* Ga₀.₈₇₅In₀.₁₂₅As–ZnSe heterointerface, strained to AlP (001): ML-HSE06 with spin–orbit coupling (remark: this method failed a lab check) electron barrier from In₀.₁₂₅Ga₀.₈₇₅As into ZnSe 0.12 eV
* BaCd2(AsO4)2 (space group R-3): ML-GW (G0W0 from r²SCAN) predicted band-gap energy 4.91 eV